Approximate values: calculated results with some random noise added.

Note that the approximate r²SCAN 3D migration barrier for interstitial Mo diffusion in zinc selenide (No. 216, zinc-blende, q = +1, unpaired electrons: 1) (remark: The search reached its limit of time before it had tried every likely hop, so a lower path is likelier than usual; If the spin changes on the way, to 3 unpaired electrons, the barrier in r2SCAN could be as low as 0.98 eV; If the spin changes on the way, to 5 unpaired electrons, the barrier in r2SCAN could be as low as 0.67 eV) is 1.25 eV.
Property: migration energy barrier along the [0 0 1] direction; system: interstitial Sb diffusion in tin dioxide (No. 136, rutile, q = +5) (remark: In r2SCAN a form with the displaced host atom further from the guest, or the host further rearranged, lies up to 0.4 eV below the lowest compact form); approximate HSE value: about 2.13 eV.
Our approximate r²SCAN estimate of the migration energy barrier along the [0 1 0] direction for Sc migration by the vacancy mechanism in Al2O3 (C2/m, θ-phase, on Al's site, paired with a vacancy of Al, charge -3) is about 2.32 eV.
The approximate r²SCAN value of the 3D migration barrier for Co migration by the interstitial mechanism in CaF2 (Fm-3m, fluorite-type, charge +2, unpaired electrons: 3) (remark: By the program's test, r2SCAN's top is a crossing of two electronic states, and not a smooth saddle) is 2.2 eV.
Note that the approximate r²SCAN 3D migration barrier for interstitial Mg diffusion in copper(I) oxide (No. 224, cuprite, q = +2) (remark: The lowest form's or the saddle's largest moves, in the smaller cell and then in HSE06, add up to over 0.8 Å, so HSE06's value is less sure) is 0.07 eV.
The approximate r²SCAN data give the 3D migration barrier for interstitial Ar diffusion in germanium (No. 227, diamond-cubic, q = 0) as about 0.80 eV.
Property: migration barrier in the (1 0 0) plane; system: interstitial Ar diffusion in hafnia (No. 14, monoclinic, q = 0); approximate HSE value: 2.44 eV.
For the migration energy barrier along the [0 0 1] direction of interstitial Ge diffusion in zirconium silicate (No. 141, zircon-type, q = +4) (remark: r2SCAN's barrier changed by +0.51 eV from the smaller supercell to the larger, so it may not be converged in the cell's size), approximate HSE yields about 1.0 eV.
Going by approximate HSE, the 3D migration barrier for La migration by the interstitial mechanism in C (Fd-3m, diamond-cubic, charge +3) (remark: In r2SCAN, with 2 unpaired electrons, a form that isn't compact lies up to 1.6 eV below the one that the barrier counts from) should be 3.0 eV.
Property: 3D migration barrier; system: interstitial Mn diffusion in gallium phosphide (No. 216, zinc-blende, q = +2, unpaired electrons: 5); approximate r²SCAN value: 0.69 eV.
In this work, the migration barrier in the (0 0 1) plane for La-vacancy-assisted migration of La-site Zn in lanthana (No. 164, hexagonal, q = -4) (remark: The guest and the vacancy have formal charges of one sign, so they may repel, and be kept together only by the definition) at the approximate r²SCAN level is 1.82 eV.
Approximate r²SCAN puts the migration barrier in the (0 0 1) plane for Zr migration by the interstitial mechanism in YOF (R-3m, rhombohedral, charge +2, unpaired electrons: 2) (remark: In r2SCAN the search met a form with two or more host atoms on other elements' sites, 4.4 eV under the path's top; If the spin changes on the way, to 0 unpaired electrons, the barrier in r2SCAN could be as low as 4.44 eV; If the spin changes on the way, to 0 unpaired electrons, the barrier in HSE06 could be as low as 4.43 eV) at about 5.09 eV.
